Machine-learned estimates follow: all values approximate what the named method would give, and none is a calculation or measurement. Some random noise has been added.

[ML-estimated HSE] The E<sub>b</sub> (neutral defects, energy released on pairing) for the H<sub>i</sub>-Au<sub>i</sub> associate in zinc-blende CdTe (F-43m) is about 1.7 eV.
Property: defect-defect binding energy; system: a pair of adjacent defects in 1L-MoSe<sub>2</sub> comprising a single Ti adatom and one As atom in place of a host Mo atom (remark: all defects neutral); ML-estimated HSE value: about 3.7 eV.
ML-estimated r²SCAN predicts the work of separation (relaxed separated slabs minus the joined interface, per unit area, with the impurity on its preferred side) for the Pd(111)/tetragonal zirconia-structured HfO<sub>2</sub>(101) stack with 2.2 atoms/nm² of F between the layers (remark: not checked against measurements) to be 1.01 J/m².
Here the segregation energy (dopant energy at the best interface site minus that inside the semiconductor) for an extra Zn atom between lattice sites at the buried interface of NbB-covered Ge(111) (remark: an idealized interface) is given by ML-estimated r²SCAN as about -1.48 eV.
We consider TiN(001) covered first with an amount of C equivalent to 2/3 ML and then with Sn(100) (remark: this method has passed no lab check, and failed one on pairs that react), for which the ML-estimated r2SCAN+rVV10 relaxed interfacial work of separation is about 1.10 J/m².
Question: For substitutional P on the Si site in the interfacial region of YPb<sub>2</sub>/Si(111) (remark: an idealized interface), what is the interface segregation energy (lowest-energy interface site minus semiconductor bulk site) in ML-estimated r²SCAN? Answer: about -1.09 eV.
For reference, the ML-estimated HSE binding energy (positive if they attract) (between neutral defects) for Si-site O paired with Si-site Ga (O_Si–Ga_Si) in zinc-blende SiGe (atomically ordered alloy) is 1.29 eV.
Within the ML-estimated HSE approximation, the Eb for neutral pair from neutral constituents (> 0 is attractive) for interstitial H next to interstitial Li in rutile SnO2 (P42/mnm) takes the value 0.6 eV.
For reference, the ML-estimated HSE binding energy Eb for neutral pair from neutral constituents (positive means attraction) for the palladium–lithium complex (Pd_i–Li_In) in zincblende InP (#216) is 1.6 eV.
The predicted sequential binding energy (energy with which the preformed neutral cluster holds one further neutral interstitial) for the Zr_i defect held at the vacancy-centred Al4V cluster in silicon (Si), using ML-estimated HSE, is 1.5 eV.
For a cluster of two N and one P substituted next to a vacancy in diamond-cubic Ge, we find the ML-estimated HSE total binding energy (energy released on assembling the neutral cluster from isolated neutral defects) to be 4.4 eV.
When the Ti_i defect attached to the vacancy-centred C3V cluster in Si-I is treated with ML-estimated HSE, the capture energy (drop in energy on adding one neutral interstitial to the neutral cluster) is 4.94 eV.
Result for a film of Ta(110) on NaCl(001) with Cl at 5.8 atoms per nm² at the interface (remark: not checked against measurements), ML-estimated r²SCAN level, relaxed separation work (lower of the values for leaving the impurity on the film or on the substrate): 0.1 J/m².
Note that the ML-estimated r2SCAN+rVV10 work of separation (relaxed separated slabs minus the joined interface, per unit area, with the impurity on its preferred side) for Cr(110) in contact with rutile-structured TiO<sub>2</sub>(100) across an interface containing 6.2e14 atoms/cm² of C (remark: this method failed a lab check: a work of adhesion's change between two substrates) is 1.25 J/m².
Applied to a nearest-neighbor Ni_i–Cu_Ge pair in α-Ge, ML-estimated HSE gives the binding energy of the complex (positive if bound) for neutral defects as about 1.5 eV.
The value we adopt for the ML-estimated HSE association energy for neutral pair from neutral constituents (isolated defects minus complex) of Ga on W's site next to interstitial Ni in 2H-WS2 (P63/mmc) is about 1.2 eV.
The value we adopt for the ML-estimated HSE total complex binding energy (summed formation energies of the neutral constituents minus that of the neutral cluster) of a vacancy with two Zn and one As on neighbouring lattice sites in silicon-I is 5.2 eV.
